Values estimated by a neural network (not first-principles results).

Within ML-r²SCAN+U, Sr2La2CaTe2O12 [R-3] (at 300 K) is found to have an isotopically pure κph of 2.15 W/m-K.
the (0 1 0) monoclinic AgZnGaPo3 surface [Cm, #8] was studied in ML-r²SCAN+rVV10, where its γ_surf equals 0.34 J/m^2.
orthorhombic K4S3 [Pnnm, #58] (at 300 K) was studied in ML-r²SCAN+rVV10, where its isotopically pure κph equals 1.01 W/m-K.
the (1 1 0) cubic ZnO2 surface [Pa-3, #205] (from the bulk band edges) was studied in ML-r²SCAN, where its ionization potential equals 5.91 eV.
Within ML-r²SCAN, a film of Au3Mn on HfO2 (remark: a learned potential made the glass) is found to have a work of separation W_sep without relaxation of 0.83 J/m^2.
Within ML-r²SCAN, orthorhombic LaNiGe2 [Cmcm, #63] is found to have a bulk resistivity at room temperature of 26.4 μΩ·cm.
Within ML-r²SCAN+U, the (1 0 0) orthorhombic CaMo2O5 surface [Cmcm, #63] (from the bulk band edges) is found to have an ionization potential of 4.14 eV.
Nb replacing Si in tetragonal MgCdSi2P4 [I-4, #82] was studied in ML-r²SCAN with HSE06 band edges (remark: further charges may be stable), where its (0/-) defect level above the top of the valence band equals 1.89 eV.